Neural-network predictions for materials that may not exist.

Ca4P2Ir19Pt [#216]; ML-r2SCAN; reflectance at 650 nm 65.1 %
ScMnAuZn [#216]; ML-r2SCAN; reflectance at 650 nm 61.4 %
Re8RuOs [#5]; ML-r2SCAN; reflectance at 650 nm 58.8 %
AgCoSe4 [C2/m]; ML-r2SCAN+rVV10; reflectance at 650 nm 54.5 %
CoRhGe [#62]; ML-r2SCAN; reflectance at 650 nm 55.2 %
ordered Mg0.5Zn0.5Zr [#166]; ML-r2SCAN; reflectance at 650 nm 58.1 %
Lu5Ga3 [#193]; ML-r2SCAN; reflectance at 650 nm 54.4 %
Mg4Ta3Zn2NiB7 [#164]; ML-r2SCAN; reflectance at 650 nm 55.0 %